README: all listed values are machine-learned estimates of what the stated method would give and should not be cited as calculations or measurements. Some random noise has been added.

When the In(101)/SrMoO3(110) (cubic perovskite structure) junction incorporating an amount of C equivalent to 1/3 ML (remark: not checked against measurements) is treated with surrogate r2SCAN, the work of adhesion (energy per area to part the interface into relaxed surfaces, leaving the impurity where the energy is lower) is 0.8 J/m².
The surrogate HSE06 pair binding strength (energy by which the neutral pair lies below its separate neutral constituents) for substitutional C on the As site as a nearest neighbour of one Al atom in an interstitial position in BAs (F-43m) is about 2.10 eV.
For a single O vacancy immediately neighbouring Fe at an interstitial site in SnO2, the neutral binding energy (referenced to the two isolated neutral defects, positive if pairing is favoured) at the surrogate HSE06 level of theory is 1.28 eV.
Within the surrogate HSE06 approximation, the pairwise binding energy for a single As atom replacing N adjacent to a single Na interstitial in wurtzite GaN (remark: all defects neutral) takes the value 0.7 eV.
For IrGa on Si(111) with interstitial Nb at the interface (remark: an idealized interface), the dopant segregation energy (best interface site relative to the semiconductor interior, negative if the interface is preferred) expected from surrogate r2SCAN is about -2.83 eV.
For a system consisting of the Cr(110)/CaF2(111) (fluorite structure) interface after the addition of Si at a dose of 5.9e14 cm^-2 (remark: not checked against measurements), the surrogate r2SCAN work of adhesion (energy per area to part the interface into relaxed surfaces, leaving the impurity where the energy is lower) is 0.2 J/m2.
Within surrogate HSE06, the binding energy (separated minus paired, all defects neutral) for the 1NN complex of an extra W atom between lattice sites with a single Zn atom replacing Ge in Ge (Fd-3m) comes to 1.6 eV.
In the case of S occupying one O site and interstitial Cr side by side in Al2O3 (R-3c), the neutral-pair binding energy (positive when the pair is more stable than its separate neutral parts) from surrogate HSE06 is 0.19 eV.
The table lists the surrogate r2SCAN relaxed adhesion energy (work per area to split the interface, minimized over which surface keeps the impurity) for the interface between RuAl(110) and ZrO2(111) (baddeleyite structure) containing 0.12 ML of S (remark: not checked against measurements) as 0.85 J/m².
For a system consisting of Co at an interstitial site where YGa6 meets SiGe(001) (remark: an idealized interface), the surrogate r2SCAN bulk-to-interface transfer energy (dopant energy at the best interface site minus that in the semiconductor) is about -1.2 eV.
Entry for CuZn(110) on FeSi-type CoSi(110) with 12.0 C atoms per square nanometre between them (remark: not checked against measurements): surrogate r2SCAN film-substrate work of separation (including relaxation, with the impurity remaining on the surface where it is more stable) = about 1.55 J/m².
The surrogate r2SCAN+rVV10 prediction for the film-substrate work of separation (including relaxation, with the impurity remaining on the surface where it is more stable) of the Pb(111)/scheelite-type CaMoO4(112) boundary decorated with 12.1 atoms of C per square nanometre (remark: this method failed a lab check: a work of adhesion's change between two substrates) is about 0.29 J/m2.
